formula; symmetry; case; functional; remark; result
SrRh2Ga3; Cmcm; (010) surface; ML-DFT-r2SCAN; -; work function 3.40 eV
aluminium; -; isolated Ga solute atom; ML-DFT-r2SCAN; -; heat of solution from its element 0.30 eV
Ba13Ca2Sb2Ir; P-6; -; ML-DFT-r2SCAN; -; predicted band gap 0.00 eV
W4NiCo2Ga2; Imm2; -; ML-DFT-r2SCAN; -; formation energy 0.00 eV per atom
Y2Ru2O7; P1; -; ML-DFT-HSE06; -; predicted band gap 1.39 eV
largely disordered HfRu on amorphous ZrO2 with 2 O/nm² between them; -; -; ML-DFT-r2SCAN; "a learned potential made the glass; this method failed a lab check"; effective work function 3.69 eV
a-Al0.5Mg0.4Ta0.1O1.4; -; -; ML-DFT-r2SCAN; a learned potential made the glass; formation energy -3.01 eV/atom
Ni2Hg2SnO5; R-3m; -; ML-r²SCAN+rVV10; -; formation energy -1.05 eV per atom
GaWMn2; Fm-3m; -; ML-DFT-r2SCAN; -; plasma frequency 3.74 eV
PH8C18NF6; P2_1/c; -; ML-r²SCAN+rVV10; -; hole mass 4.1 m_e
tantalum carbide (100)/single-layer molybdenum diselenide contact; -; -; ML-r²SCAN+rVV10; -; unrelaxed work of separation 0.72 J/m²
silver gallium germanium sulfide; I-4; vacant Ag site (Va(Ag)); ML-r²SCAN+rVV10 with HSE06 band edges; further charges may be stable; transition level above valence band (0/-1) 0.38 eV
Sr2Ru3Ir; P63/mmc; (11-24) surface; ML-DFT-r2SCAN; -; work function 2.90 eV
WMoS4; P-6m2; Cu on W's site; ML-DFT-HSE06; further charges may be stable; transition level above valence band (0/-1) 0.53 eV
AlCuP2S6; R3; neutral vacant S site (Va(S)), S-rich; ML-DFT-HSE06; -; formation energy 1.27 eV
TaRu on top of diamond(001); -; -; ML-DFT-r2SCAN; -; interface energy 3.47 J/m²